Calculated results with some random noise added

wurtzite GaN, C_Ga-O_N pair by approximate HSE06 -> binding energy (positive if they attract) (C_Ga(+1) + O_N(+1) + e⁻ → C_Ga–O_N(+1)) 1.19 eV
α-Al2O3 (R-3c), C_Al-V_Al pair by approximate HSE06 (remark: C_Al–v_Al(-3) may not be converged) -> transition level for -2/-3 relative to the VBM 6.79 eV
ferroelectric orthorhombic HfO2, nearest-neighbor pair of a Mg_Hf substitution and carbon replacing an oxygen atom by approximate HSE06 (remark: the host may rearrange around Mg_Hf(0)) -> binding energy of the neutral pair 5.63 eV
quartz (SiO2) (P3221), nearest-neighbor pair of the O vacancy and substitutional C on the O sublattice by approximate HSE06 (remark: C_O–v_O(0) has rearranged away from the named sites; C_O–v_O(-1) has rearranged away from the named sites) -> transition level for 0/-1 relative to the VBM 4.5 eV